Surrogate-model predictions

- silicon, nearest-neighbor pair of Be on the Si site and Ag in place of one Si atom: estimated HSE06 stabilization energy of the pair in Ag_Si(0) + Be_Si(-2) → Ag_Si–Be_Si(-2) 0.73 eV
- β-Ga2O3, Zn on the Ga sublattice adjacent to Ge occupying one Ga site: surrogate HSE06 defect-pair binding energy for Ge_Ga(+1) + Zn_Ga(-1) → Ge_Ga–Zn_Ga(0) 0.52 eV
- hexagonal BN, Br_N-Se_N complex: ML-estimated HSE06 binding energy (positive if they attract) (Br_N(0) + Se_N(0) → Br_N–Se_N(0)) 0.42 eV
- monoclinic ZrO2, nearest-neighbor pair of indium on the zirconium site and gallium in place of one zirconium atom: ML-predicted HSE06 binding energy (positive if they attract) (Ga_Zr(-1) + In_Zr(-1) → Ga_Zr–In_Zr(-2)) -0.02 eV